Surrogate-model predictions

1. film of cobalt monosilicide (100) (P2_13) on trimolybdenum silicide (100) (Pm-3n): estimated r²SCAN+rVV10 work of separation W_sep 3.79 J m⁻²
2. Imma Zn2SnO4(010) [spinel (110)] on P-4m2 AlInAs2(100) [zincblende (110)]: estimated r²SCAN+rVV10 work of separation W_sep 2.37 J m⁻²
3. film of hafnium ditelluride (0001) (P-3m1) on bismuth(0001) (R-3m): estimated r²SCAN+rVV10 work of separation W_sep 0.34 J m⁻²
4. film of niobium monoxide (100) (Pm-3m) on Co2Al9(001) (P2_1/c): estimated r²SCAN+rVV10 work of separation W_sep 3.66 J m⁻²